Compound, Space group, Functional, Total (electronic + ionic) dielectric constant
TaEu2CeO6, P21/c, ML-r²SCAN+U and HSE06, 26
HfTeO, P2/m, ML-DFT (r2SCAN), 19